Rough figures, taken from calculations and perturbed at random

Task: estimate the approximate HSE06 result for the first-neighbour pair formed by a single N atom replacing Si and substitutional As on the Si site in diamond cubic Si [Fd-3m].
Answer: binding energy (positive if they attract) (between neutral defects) 1.71 eV

Task: estimate the approximate r2SCAN result for Mn(i)(+2) in AlAs [F-43m] (zinc-blende, unpaired electrons: 5).
Answer: migration enthalpy (in all three dimensions) 0.78 eV

Task: estimate the approximate HSE06 result for vacancy-mediated Si_Ga (V_Ga partner), q = -2 in GaSb (zinc-blende).
Answer: activation energy for migration (in all three dimensions) 2.14 eV

Q: What does approximate HSE06 give for a complex of a hydrogen atom at an interstitial site and a hydrogen interstitial in BN [F-43m]?
A: The binding energy when E_F lies at mid-gap is 1.33 eV.